Read every value below as a machine-learned estimate of what the stated method would give, not as a calculation or measurement. Some random noise has been added.

Estimated binding energy (separated minus paired, all defects neutral) for tetragonal SrTiO3 with one Mg atom in place of a host Sr atom sitting right next to interstitial Hf (ML-predicted HSE06): 2.9 eV.
For the H interstitial with Hf on the Ti sublattice as its nearest neighbour in rutile TiO2, the ML-predicted HSE06 binding energy (cost of moving the two defects far apart, all species neutral) is about 0.8 eV.
For the N vacancy in the first coordination shell of the Re_B substitutional defect in BN (F-43m), we find the ML-predicted HSE06 neutral-pair binding energy (positive when the pair is more stable than its separate neutral parts) to be 3.8 eV.
The entry for Re occupying one W site immediately neighbouring a single Ti interstitial in WS2 (P63/mmc) records the ML-predicted HSE06 pair dissociation energy (energy needed to split the neutral pair into isolated neutral defects) as about 0.75 eV.
For a single Cr interstitial immediately neighbouring a single N atom replacing O in SnO2 (remark: all defects neutral), we find the ML-predicted HSE06 binding energy to be 3.14 eV.
ML-predicted HSE06 predicts the defect-pair binding energy for Al2O3 (C2/m) containing N occupying one O site and B substituting for Al as nearest neighbours (remark: all defects neutral) to be 0.6 eV.
With the ML-predicted HSE06 functional, the neutral complex binding energy for one B atom in an interstitial position as a nearest neighbour of the S_O substitutional defect in anatase TiO2 works out to 0.2 eV.
In this work, the binding energy (cost of moving the two defects far apart, all species neutral) for one Si atom in place of a host O atom next to one Cr atom in an interstitial position in TiO2 (P42/mnm) at the ML-predicted HSE06 level is about 0.9 eV.
If you need the binding energy (neutral pair relative to its separate neutral parts, positive if bound) for SnO (P4/nmm) with Au at an interstitial site sitting right next to one Ta atom in an interstitial position, ML-predicted HSE06 gives 0.3 eV.
The ML-predicted HSE06 number for the pairing energy (isolated neutral defects minus neutral pair, positive if bound) of anatase TiO2 containing a single H atom replacing O and the Cl_O substitutional defect as nearest neighbours is about 1.5 eV.
